None of the values below was calculated or measured; each is a machine-learned estimate of what the named method would yield. Some random noise has been added.

The predicted binding energy (neutral defects, positive if bound) for the complex formed by a substitutional F impurity at the O site and interstitial Au (F_O–Au_i) in hexagonal lanthanum(III) oxide, using estimated HSE06, is 3.53 eV.
We consider interstitial iron adjacent to a gallium vacancy (Fe_{i}–V_{Ga}) in InGaZnO4 (P2/m, ordered alloy phase), for which the estimated HSE06 binding energy (positive if they attract) (between neutral defects) is 7.2 eV.
Checked the estimated HSE06 Eb (energy cost of separating the pair) for neutral defects for La on Zn's site next to interstitial N in zinc-blende ZnSe (F-43m) and got about 3.09 eV.
If estimated HSE06 is used for the complex formed by calcium substituting for gallium and iron in an interstitial position in wurtzite GaN (No. 186), the resulting E_bind (energy released on pairing) for neutral defects is 3.4 eV.
Checked the estimated HSE06 association energy (energy released on pairing, with all species neutral) for the centre in single-layer MoS2 resulting from the capture of an added manganese atom on top of the layer by a single S vacancy and got about 2.44 eV.
Within the estimated HSE06 approximation, the pairing energy (positive = bound) for neutral defects for a missing O atom neighboring Zn-site B in wurtzite ZnO takes the value 0.0 eV.
Turning to the $\mathrm{Co_{i}}$-$\mathrm{Fe_{Sr}}$ associate in antiferrodistortive strontium titanate, the estimated HSE06 pairing energy (positive = bound) for neutral pair from neutral constituents amounts to 1.87 eV.
Evaluating the binding energy Eb (positive = bound) for neutral pair from neutral constituents for the cobalt–platinum complex (Co_{Zn}–Pt_{Zn}) in cubic ZnSe with estimated HSE06 gives 1.3 eV.
System: interstitial Au next to interstitial O in zinc-blende GaSb (F-43m); functional: estimated HSE06; binding energy (positive if they attract) (between neutral defects): 0.8 eV.
When a pair of adjacent defects in single-layer WS2 comprising one hydrogen atom in place of a host S atom and an added chromium atom on top of the layer (remark: all defects neutral) is treated with estimated HSE06, the pair binding energy is 2.5 eV.
Based on estimated HSE06, the binding energy of the complex (> 0 is attractive) for neutral defects for a S–Be defect pair (S_i–Be_B) in hexagonal BN is estimated at 2.7 eV.
Note on a nearest-neighbor B_i–Na_Al pair in aluminum arsenide AlAs: association energy (neutral pair from neutral constituents, positive if bound) with estimated HSE06 is 4.3 eV.
The table lists the estimated HSE06 binding energy (positive if they attract) (between neutral defects) for a substitutional tantalum impurity at the gallium site neighboring a substitutional yttrium impurity at the gallium site in gallium(III) nitride as 0.73 eV.
